Estimates, from a fitted model

# ML-estimated electron affinity [eV]; ML-estimated formation enthalpy [eV/atom]; ML-estimated band gap [electron-volts]
Eu2B2IrC4O9: 3.4 -2.0 2.82
KLaCdTe₃: 2.4 -1.2 2.00
Sr₃Pr₂Sn₂O₁₀: 1.8 -3.0 4.26
CaH8C2S2N4Cl2: 2.2 -0.52 4.59
Ce₂S₂.₉Se₀.₁: 3.3 -2.4 1.69
Al₁.₆₆₈Yb₀.₄₁₇S₃: 4.0 -1.6 2.45
SrLi₂Cu₁₆Ge₃S₁₆: 3.4 -0.55 1.88
Rb₄Cu₂WF₁₂: 2.9 -2.7 2.65
Zn0.53Sn1.47N2: 4.2 -0.03 1.33
H17N16 (P-1): 2.3 0.14 5.14
K₅Mn₂SnCl₁₅: 5.0 -1.7 2.23
Co₂O₃: 4.4 -1.3 1.51
Zn₀.₉₃Fe₀.₀₇O: 4.6 -1.8 3.31
KAu: 2.0 -0.26 1.78
Cs₃Tb₂DyTe₆: 2.3 -1.6 2.07
GeH₅CBr₃N₂: 3.5 -0.42 2.98
MoCl₄: 5.3 -1.0 1.48
MgTiS3: 4.8 -1.5 1.32
BaRb2HfS4: 1.3 -1.9 3.48
RbHg₀.₉₄Ni₀.₀₆C₃S₃N₃: 3.4 0.02 3.16
Mg₀.₇₅Cd₀.₂₅Se: 3.7 -1.3 3.30
Eu₂VCI₃N₂: 3.6 -1.2 1.61
Ba₉Mo₄O₂₁: 1.3 -2.8 3.40
Sn0.06Zr0.94Se2: 5.1 -1.5 1.05